Estimated by a model fitted to DFT

Calculations on In at a site normally held by Hf immediately neighbouring the Cl_i defect in HfSiO4 [I41/amd] with ML-estimated HSE06 yield a binding energy associated with In_Hf(-1) + Cl_i(0) → In_Hf–Cl_i(-1) of 0.39 eV.
With ML-predicted HSE06, we obtain for Re on the Hf sublattice immediately neighbouring the Ti_Hf substitutional defect in HfZrO4 [Pc] (an ordered alloy) an energy lowering upon pairing, Re_Hf(+2) + Ti_Hf(0) → Re_Hf–Ti_Hf(+2) of 0.18 eV.